Y4CuSe3 (I4/mmm), (101) surface
functional: ML-r²SCAN
surface energy γ: 0.9 J/m²

Ba3CaGe4O12 (I4mm), oxygen diffusion via vacancies, ion charge: -2, path: the easiest
functional: ML-r²SCAN on a learned potential's paths
activation energy for migration: 0.6 eV

non-crystalline Ti0.48Ta0.44Lu0.08Ox
functional: ML-r²SCAN with HSE06's shift
remark: a learned potential made the glass; this method failed a lab check
predicted optical band gap Eg from the Tauc plot: 4.3 eV

niobium disilicide deposited on AlGaSb2(110)
functional: ML-r²SCAN
interface energy: 1.4 J/m²

CsRb5ZnFeO5 (Cm), neutral zinc vacancy, zinc chemical potential at its upper limit
functional: ML-r²SCAN+U
formation energy: 2.6 eV

rhombohedral ZnPdF6(01-12) on a cubic hafnium oxide (110) substrate
functional: ML-r²SCAN+rVV10 with HSE06 band edges
VBO (film − the substrate): -2.5 eV

orthorhombic gadolinium aluminate (100) on a cubic barium telluride (100) substrate
functional: ML-r²SCAN+rVV10 with HSE06 band edges
remark: 4f levels left out
VBO (film − the substrate): -2.9 eV

non-crystalline titanium silicon lanthanum oxynitride (Ti0.7Si0.22La0.08O1.524N0.29)
functional: ML-r²SCAN+rVV10
remark: a learned potential made the glass
mass per unit volume: 3.9 g/cc

InGaAs (In content 25%)/InAlP (In content 31.25%) interface, coherently strained to (001)-oriented Si
functional: ML-HSE06+SOC
remark: this method failed a lab check
VBO (first layer − the second layer): 1.0 eV

germanium dioxide (110) (rutile structure)–calcium(001) interface
functional: ML-r²SCAN+rVV10 with HSE06 band edges
n-type Schottky barrier height: 0.2 eV

thallium(0001)/bismuth oxychloride monolayer
functional: ML-r²SCAN+rVV10 with HSE06 band edges
remark: this method failed a lab check
n-type Schottky barrier height: -0.4 eV

NbPtSi deposited on AlGaAs2(110)
functional: ML-r²SCAN with HSE06 band edges
remark: this method failed a lab check
n-type Schottky barrier height: 0.9 eV